ML-r2SCAN+rVV10 gives MgGa₂O₄(001) (spinel type) covered by Cd(0001) (remark: this method failed a lab check) a work of separation of 0.5 J/m². ML-r2SCAN+rVV10 predicts that Sb(0001) on Mo2C(101) (ζ-Fe2N structure) (remark: this method failed a lab check) has a work of separation of 1.8 J/m². ML-r2SCAN+rVV10 predicts that La₂SiO₅(1̄01) (X1 oxyorthosilicate type) covered by Ag(001) (remark: this method failed a lab check) has a work of separation of 0.7 J/m². ML-r2SCAN+rVV10 gives YAlO₃(001) (orthorhombic perovskite type) covered by Bi(0001) (remark: this method failed a lab check) a work of separation of 0.4 J/m². ML-r2SCAN+rVV10 gives MoC(101̄1) (tungsten carbide type) covered by Co(0001) (remark: this method failed a lab check) a work of separation of 3.9 J/m². ML-r2SCAN+rVV10 gives Hf-terminated SrHfO₃(010) (orthorhombic perovskite type) covered by La(001) (remark: this method failed a lab check) a work of separation of 1.9 J/m². ML-r2SCAN+rVV10 gives Ga₂O₃(100) (β-gallia structure) covered by K(110) (remark: this method failed a lab check) a work of separation of 0.6 J/m². ML-r2SCAN+rVV10 predicts that B-terminated TaB₂(0001) (aluminium diboride type) covered by CuAu(101) (remark: this method failed a lab check) has a work of separation of 2.6 J/m². ML-r2SCAN+rVV10 gives Sb(0001) on RhSi(001) (FeSi structure) (remark: this method failed a lab check) a work of separation of 1.0 J/m². ML-r2SCAN+rVV10 gives C(001) (diamond structure) covered by Pd(111) (remark: this method failed a lab check) a work of separation of 3.6 J/m². ML-r2SCAN+rVV10 predicts that Sn(100) on HfGeO4(001) (scheelite structure) (remark: this method failed a lab check) has a work of separation of 0.4 J/m². ML-r2SCAN+rVV10 predicts that Ti-terminated CaTiO₃(010) (orthorhombic perovskite type) covered by Co(0001) (remark: this method failed a lab check) has a work of separation of 1.5 J/m². ML-r2SCAN+rVV10 gives NiGe(210) (MnP type) covered by Pt₃Sn(111) (remark: this method failed a lab check) a work of separation of 2.6 J/m². ML-r2SCAN+rVV10 predicts that HfO₂(001) (baddeleyite structure) covered by TiN(001) (remark: this method failed a lab check) has a work of separation of 1.4 J/m². ML-r2SCAN+rVV10 gives Ti₂N(101) (anti-rutile type) covered by Cu₃Au(111) (remark: this method failed a lab check) a work of separation of 2.8 J/m². ML-r2SCAN+rVV10 gives Si₂N₂O(010) (sinoite type) covered by Li(110) (remark: this method failed a lab check) a work of separation of 2.4 J/m². ML-r2SCAN+rVV10 predicts that TiO2-terminated SrTiO₃(001) (cubic perovskite type) covered by RuAl(110) (remark: this method failed a lab check) has a work of separation of 1.7 J/m². ML-r2SCAN+rVV10 gives Al-terminated Ti₂AlC(0001) (211 MAX type) covered by In(101) (remark: this method failed a lab check) a work of separation of 1.5 J/m². ML-r2SCAN+rVV10 gives TiAl-terminated Ti₃AlC(001) (antiperovskite type) covered by Ca(111) (remark: this method failed a lab check) a work of separation of 1.6 J/m². ML-r2SCAN+rVV10 gives B-terminated ReB₂(0001) (rhenium diboride type) covered by Sc(0001) (remark: this method failed a lab check) a work of separation of 4.8 J/m². ML-r2SCAN+rVV10 predicts that Re(0001) on La-ended La2SiO5(010) (X1 oxyorthosilicate structure) (remark: this method failed a lab check) has a work of separation of 1.2 J/m². ML-r2SCAN+rVV10 predicts that Pd(001) on NbC(001) (rock salt structure) (remark: this method failed a lab check) has a work of separation of 3.2 J/m². ML-r2SCAN+rVV10 gives WO₃(001) (monoclinic tungsten trioxide type) covered by Al₃Sc(111) (remark: this method failed a lab check) a work of separation of 1.7 J/m². ML-r2SCAN+rVV10 predicts that Ce(001) on SrMoO4(112) (scheelite structure) (remark: this method failed a lab check) has a work of separation of 1.7 J/m². ML-r2SCAN+rVV10 gives Cr(110) on NaTaO3(001) (orthorhombic perovskite structure) (remark: this method failed a lab check) a work of separation of 1.9 J/m². ML-r2SCAN+rVV10 predicts that ZnO(101̄0) (wurtzite type) covered by V(110) (remark: this method failed a lab check) has a work of separation of 2.9 J/m². ML-r2SCAN+rVV10 gives N-terminated Ta₂N(1̄21̄1) (ε-Fe2N type) covered by W(110) (remark: this method failed a lab check) a work of separation of 4.4 J/m². ML-r2SCAN+rVV10 gives La₂SiO₅(1̄01) (X1 oxyorthosilicate type) covered by Ta(110) (remark: this method failed a lab check) a work of separation of 1.5 J/m². ML-r2SCAN+rVV10 predicts that Na₂O(111) (antifluorite type) covered by RuAl(110) (remark: this method failed a lab check) has a work of separation of 0.6 J/m². ML-r2SCAN+rVV10 gives VSi₂(112̄1) (C40 type) covered by Ir(111) (remark: this method failed a lab check) a work of separation of 4.8 J/m². ML-r2SCAN+rVV10 gives LiCl(001) (rock salt type) covered by Pt(001) (remark: this method failed a lab check) a work of separation of 0.6 J/m². ML-r2SCAN+rVV10 gives Ru(0001) on WSi2(101) (molybdenum disilicide structure) (remark: this method failed a lab check) a work of separation of 4.7 J/m².